1. monoclinic CoAsP2O9 (Cc): ML-HSE06 hybrid DFT electronic permittivity 3.28
2. CsAg3S2 (P-3m1): ML-HSE06 hybrid DFT electronic permittivity 4.49
3. rhombohedral YCu9GeSe2S6 (R3): ML-r2SCAN and r2SCAN+rVV10 electronic permittivity 10.4
4. MgCuWO4F2 (P2/c): ML-r2SCANh electronic permittivity 3.54